{"compound": "TaNaO3", "space_group": "R-3", "method": "ML-DFT (r2SCAN)", "clamped-ion permittivity ε∞ computed with the r2SCAN functional": 3.49}
{"compound": "AsGaGe3", "space_group": "Pnma", "method": "ML-hybrid DFT (HSE06)", "clamped-ion dielectric permittivity ε(∞)": 14.4}
{"compound": "Li3OCl", "space_group": "Pm-3m", "method": "ML-hybrid DFT (HSE06)", "clamped-ion dielectric permittivity ε(∞)": 2.95}
{"compound": "HoKP4O12", "space_group": "C2/c", "method": "ML-DFT (r2SCAN)", "clamped-ion dielectric permittivity ε(∞)": 2.55}
{"compound": "CsGd2VO6", "space_group": "R3", "method": "ML-DFT (r2SCAN)", "clamped-ion permittivity ε∞ computed with the r2SCAN functional": 4.45}
{"compound": "Si7O4N6", "space_group": "Cmc21", "method": "ML-r2SCANh", "clamped-ion dielectric permittivity ε(∞)": 3.28}
{"compound": "InBi6La17O36", "space_group": "P1", "method": "ML-HSE06, on the structure from r2SCAN", "HSE06 electronic dielectric constant": 4.01}
{"compound": "Ba4CaO5", "space_group": "I4/m", "method": "ML-hybrid DFT (HSE06)", "clamped-ion dielectric permittivity ε(∞)": 3.69}
{"compound": "Be3Se2S", "space_group": "Cc", "method": "ML-r2SCAN and r2SCAN+rVV10", "clamped-ion dielectric permittivity ε(∞)": 5.40}
{"compound": "NiPdF4", "space_group": "Pnc2", "method": "ML-r2SCAN+U and HSE06", "clamped-ion dielectric permittivity ε(∞)": 2.92}
{"compound": "Tl2Li2GeTe4", "space_group": "C222", "method": "ML-DFT (r2SCAN)", "clamped-ion permittivity ε∞ computed with the r2SCAN functional": 9.2}
{"compound": "Pr3WO9Ga", "space_group": "P63", "method": "ML-hybrid DFT (HSE06)", "clamped-ion dielectric permittivity ε(∞)": 4.11}
{"compound": "RbCuCl3", "space_group": "P4/mbm", "method": "ML-hybrid DFT (HSE06)", "clamped-ion dielectric permittivity ε(∞)": 3.53}
{"compound": "CsKCuCl4", "space_group": "P63/mmc", "method": "ML-r2SCAN+rVV10 and HSE06", "clamped-ion dielectric permittivity ε(∞)": 2.85}
{"compound": "Sn2TiI8", "space_group": "C2/m", "method": "ML-hybrid DFT (HSE06)", "clamped-ion dielectric permittivity ε(∞)": 6.96}
{"compound": "Ta2Ni4O9", "space_group": "P-3c1", "method": "ML-r2SCANh", "clamped-ion dielectric permittivity ε(∞)": 4.67}